Properties predicted by machine learning (not first-principles results):

ML-DFT (r2SCAN) gives RuPd2Hf3 [P4/mmm] an opaque-surface solar absorptance α<sub>sol</sub> of 41.4 %.

ML-r²SCAN + SOC gives Fr<sub>3</sub>TlF<sub>4</sub> [Cmmm, no. 65] a VB spin splitting of 0.00 meV.

ML-DFT (r2SCAN) predicts that Sr<sub>2</sub>GeB<sub>2</sub>O<sub>7</sub> [P-42<sub>1</sub>m, no. 113] has a lattice vibrational free energy at 100 K of 88.2 meV/atom.

ML-DFT (r2SCAN) gives GaAg2BMoO7 [P-1] an electron-polaron binding energy E<sub>b</sub> of 192 meV.